These calculated values have been blurred a little, so none is exact

InGaZnO4 (P2/m), Zr migration by the interstitial mechanism, ordered crystalline, charge +4
functional: approximate DFT-r2SCAN
remark: In r2SCAN a form with the displaced host atom further from the guest, or the host further rearranged, lies up to 0.9 eV below the lowest compact form
[0 1 0] migration barrier: 1.67 eV

cubic CdTe (F-43m), interstitial He (He_i) diffusion, zinc-blende, net charge 0
functional: approximate DFT-HSE06
E_mig for 3D diffusion: 0.59 eV